Machine-learning estimates.

ML-r²SCAN run on CoCuO8RbSb2 (No. 166) finished: largest atom-resolved magnetic moment = 2.5 μB
ML-r²SCAN run on HfSc6Se8 (No. 225) finished: phonon band center = 155 1/cm